Estimated by a model fitted to DFT

compound, functional, remark, work of separation [J/m²]
P63/mmc Ti2AlC(0001) on Pm-3m NbIr3(100), ML-r²SCAN+rVV10, -, 6.4
C2/m titanium monoxide (20-1) deposited on Im-3m lithium(110), ML-r²SCAN+rVV10, -, 1.4
P6_3/mmc Pm(0001) deposited on Pm-3n Mo3Ga(111), ML-r²SCAN+rVV10, -, 3.5
I4/m Nb5Te4(110) deposited on Fm-3m tantalum carbide (100), ML-r²SCAN+rVV10, -, 0.9
P-3m1 AgScSe2(0001) deposited on Pc Ag2ZnSiS4(010), ML-r²SCAN+rVV10, -, 0.9
P6_3mc molybdenum mononitride (10-10) deposited on Pnma barium hydride (100), ML-r²SCAN+rVV10, this method failed a lab check: work of separation, 2
P6/mmm MgB2(10-10) on C2/m TaAs2(20-1), ML-r²SCAN+rVV10, -, 2.4
Fm-3m Ir(100) on Pm-3m Ni3Si(110), ML-r²SCAN+rVV10, -, 5